Machine-learning estimates, not calculations

Pm-3m ScAl3(111) on Pm-3m SrHg(110) | ML-r2SCAN+rVV10 | interfacial work of separation 1.6 J/m2
rhombohedral Pt2Te3(0001)/cubic ZnSe(111)A interface | ML-r2SCAN+rVV10 (remark: this method failed a lab check: work of separation) | interfacial work of separation 0.41 J/m2
cubic K2PtCl6(111)/cubic Rb2Te(111) interface | ML-r2SCAN+rVV10 | interfacial work of separation 0.26 J/m2
hexagonal AlB2(0001)/hexagonal Si3N4(0001) interface | ML-r2SCAN+rVV10 (remark: this method failed a lab check: work of separation) | interfacial work of separation 2.23 J/m2
hexagonal Co(0001)/hexagonal PtSn(10-11) interface | ML-r2SCAN+rVV10 | interfacial work of separation 3.2 J/m2
interface between Ni(111) and TiSi2(010) (C49 structure) | ML-r2SCAN+rVV10 (remark: this method has passed no lab check, and failed one on pairs that react) | interfacial work of separation 4.3 J/m2
cubic AuZn(110)/monoclinic Cu2GeSe3(010) interface | ML-r2SCAN+rVV10 (remark: this method failed a lab check: work of separation) | interfacial work of separation 1.24 J/m2
fcc Pt(100)/tetragonal ThOTe(001) interface | ML-r2SCAN+rVV10 (remark: this method failed a lab check: work of separation) | interfacial work of separation 1.69 J/m2
Fm-3m VN(100) on I-43m Li3NbO4(100) | ML-r2SCAN+rVV10 (remark: this method failed a lab check: work of separation) | interfacial work of separation 2.23 J/m2
cubic Sr3SnO(110)/HfO2(011) [Pbca] interface | ML-r2SCAN+rVV10 (remark: this method failed a lab check: work of separation) | interfacial work of separation 1.41 J/m2
cubic NaCl(100)/α-NdB3O6(10-1) interface | ML-r2SCAN+rVV10 | interfacial work of separation 0.44 J/m2
Fm-3m Fe3Al(100) on Fm-3m NbC(100) | ML-r2SCAN+rVV10 | interfacial work of separation 3.56 J/m2
cubic LaPt2(110)/pyroxene-type BiGaO3(001) interface | ML-r2SCAN+rVV10 (remark: this method failed a lab check: work of separation) | interfacial work of separation 1.92 J/m2
MAX-phase Ti2AlN(0001)/InSe(0001) [P6_3/mmc] interface | ML-r2SCAN+rVV10 (remark: this method failed a lab check: work of separation) | interfacial work of separation 2.34 J/m2
tetragonal MoO2(001)/rhombohedral Pt2Te3(0001) interface | ML-r2SCAN+rVV10 | interfacial work of separation 0.79 J/m2
CsCl-type NdZn(110)/monoclinic BaBiO3(10-1) interface | ML-r2SCAN+rVV10 (remark: this method failed a lab check: work of separation) | interfacial work of separation 3.44 J/m2